Surrogate-model predictions

compound; method; remark; work of separation [J/m^2]
Pm-3m TbHg(110) on Pna21 ZnGeN2(010); surrogate r2SCAN+rVV10; this method failed a lab check: work of separation; 2.5
Cu(100) on a Th3N4(0001) substrate; surrogate r2SCAN+rVV10; this method failed a lab check: work of separation; 1.7
Li(110) on a Ru(10-10) substrate; surrogate r2SCAN+rVV10; -; 2.6
Bi(0001) on a WSi2(001) substrate; surrogate r2SCAN+rVV10; -; 0.9
LuPO4(100) on a Bi2O2Te(112) substrate; surrogate r2SCAN+rVV10; -; 0.7
rock-salt NbN(100) on a SrCuAs(0001) substrate; surrogate r2SCAN+rVV10; this method failed a lab check: work of separation; 0.7
MnSb(10-10) on a Ta3Al2C(110) substrate; surrogate r2SCAN+rVV10; -; 2.5
KHoS2(10-14) on a La2O2Te(102) substrate; surrogate r2SCAN+rVV10; -; 0.9
CdTe(110) on an YNiSb(100) substrate; surrogate r2SCAN+rVV10; -; 1.1
Ag3Sn(100) on a TiSi2(111) (Fddd) substrate; surrogate r2SCAN+rVV10; -; 1.4
AgLaOS(001) on a ThNiSn(100) substrate; surrogate r2SCAN+rVV10; -; 1.9
Cc Cu2GeSe3(010) on P-43m Cu3VS4(110); surrogate r2SCAN+rVV10; -; 0.8
Hf2Si(211) on a RuAl(100) substrate; surrogate r2SCAN+rVV10; -; 5.9
Fe(110) on a Ba2NF(10-14) substrate; surrogate r2SCAN+rVV10; this method failed a lab check: work of separation; 1
monoclinic BiVO4(110) on an AlGaN2(110) [wurtzite (10-10)] substrate; surrogate r2SCAN+rVV10; -; 1.4
Tc(10-11) on a Zr2Ni(101) substrate; surrogate r2SCAN+rVV10; -; 4.9
Fd-3m YRh2(110) on Fd-3m Ca2Ta2O7(110); surrogate r2SCAN+rVV10; this method failed a lab check: work of separation; 1.2
Zr(0001) on a BaMoO3(110) substrate; surrogate r2SCAN+rVV10; -; 3.1
Hf2Ge(112) on an Ag3Sn(100) substrate; surrogate r2SCAN+rVV10; -; 2.6
A15 W(111) on a NbAs(101) substrate; surrogate r2SCAN+rVV10; -; 4.6
Ti5Al2C3(0001) on a TaBO4(100) substrate; surrogate r2SCAN+rVV10; this method failed a lab check: work of separation; 3.3
Pbcn FeAl3Si2(001) on P4/mmm TiAlN2(110) [rock salt (100)]; surrogate r2SCAN+rVV10; -; 2.3
P-4m2 AlInAs2(100) [zincblende (110)] on Cmc21 SrBi2Ta2O9(100); surrogate r2SCAN+rVV10; -; 1.3
Sn(100)/Al-terminated Nb2AlC(0001) (211 MAX structure); surrogate r2SCAN+rVV10; this method has passed no lab check, and failed one on pairs that react; 1.8